# Neural-network predictions for real and hypothetical materials

With ML-DFT (r2SCAN), we obtain for Ca3HfMn6Ga10 (P3m1) a permittivity at 633 nm (ε1) of -1.0.
With ML-r²SCAN+rVV10, we obtain for LaGaPd2 (#123) a permittivity at 633 nm (ε1) of -3.9.
With ML-DFT (r2SCAN), we obtain for CaMg2Ti5Nb5Ru2 (#194) a permittivity at 633 nm (ε1) of -2.4.
With ML-DFT (r2SCAN), we obtain for YZn2Ga (#194) a permittivity at 633 nm (ε1) of 1.7.
Calculations on Ga2Co9P3 (#71) with ML-DFT (r2SCAN) yield a permittivity at 633 nm (ε1) of -1.4.
With ML-DFT (r2SCAN), we obtain for Ca7Mg2In21Rh6 (#216) a permittivity at 633 nm (ε1) of -4.0.
Calculations on Y4SiCGe (#63) with ML-DFT (r2SCAN) yield a permittivity at 633 nm (ε1) of 5.2.
Calculations on Tl2Co4Ni4Se (#81) with ML-DFT (r2SCAN) yield a permittivity at 633 nm (ε1) of -4.8.